Machine-learning estimates, not calculations

Within ML-predicted r²SCAN+rVV10, chalcopyrite CuInTe2(110) deposited on monoclinic SrAl4O7(001) is found to have an interfacial work of separation of 1.07 J m-2.
Within ML-predicted r²SCAN+rVV10, L12 Ni3Si(111) deposited on hexagonal Zr5Ge3(0001) is found to have an interfacial work of separation of 3.75 J m-2.
cubic YZn(100) deposited on rhombohedral BaGeF6(01-12) was studied in ML-predicted r²SCAN+rVV10 (remark: this method failed a lab check: work of separation), where its interfacial work of separation equals 1.25 J m-2.
hexagonal MoSe2(0001) deposited on rhombohedral AgScO2(0001) was studied in ML-predicted r²SCAN+rVV10, where its interfacial work of separation equals 0.96 J m-2.
Within ML-predicted r²SCAN+rVV10, trigonal CaMg2Bi2(0001) deposited on ilmenite-type CaSnO3(0001) is found to have an interfacial work of separation of 1 J m-2.
P6/mmm SrPd5(10-10) on Fm-3m HoS(100) was studied in ML-predicted r²SCAN+rVV10, where its interfacial work of separation equals 2.4 J m-2.
Within ML-predicted r²SCAN+rVV10, Pnma SnS(100) on Cmm2 V2MoO8(010) is found to have an interfacial work of separation of 0.77 J m-2.
Within ML-predicted r²SCAN+rVV10, tetragonal ZrH2(101) deposited on rhombohedral NaHF2(11-20) (remark: this method failed a lab check: work of separation) is found to have an interfacial work of separation of 0.6 J m-2.
cubic Nb3Ge(100) deposited on rhombohedral Ga2O3(01-12) was studied in ML-predicted r²SCAN+rVV10 (remark: this method failed a lab check: work of separation), where its interfacial work of separation equals 3.07 J m-2.
Within ML-predicted r²SCAN+rVV10, Fm-3m ThSe(100) on Fm-3m TaC(100) is found to have an interfacial work of separation of 1.45 J m-2.
Within ML-predicted r²SCAN+rVV10, cubic ZnS(110) deposited on cubic PbTe(110) is found to have an interfacial work of separation of 0.42 J m-2.
I-42d AgAlS2(110) on Pnma Ca2Sn(001) was studied in ML-predicted r²SCAN+rVV10, where its interfacial work of separation equals 1.24 J m-2.
Within ML-predicted r²SCAN+rVV10, tetragonal BiOF(001) deposited on loellingite FeAs2(101) is found to have an interfacial work of separation of 0.51 J m-2.
cubic ScSe(100) deposited on full-Heusler Co2FeAl(100) was studied in ML-predicted r²SCAN+rVV10, where its interfacial work of separation equals 2.76 J m-2.
cubic LaSe(100) deposited on tetragonal HfSiS(001) was studied in ML-predicted r²SCAN+rVV10, where its interfacial work of separation equals 0.97 J m-2.
Within ML-predicted r²SCAN+rVV10, CsCl-type YAg(100) deposited on cubic Cu3Au(110) is found to have an interfacial work of separation of 3.64 J m-2.